Estimates for ideal, clean interfaces

With ML-r2SCAN+rVV10, we obtain for an orthorhombic CsCuO(110)/cubic ZnSe(110) junction a work of separation of 0.27 J/m².

With ML-r2SCAN+rVV10, we obtain for Pm-3m SrMg(100) on Fd-3m ZnCr2O4(100) (remark: this method failed a lab check: work of separation) a work of separation of 3.6 J/m².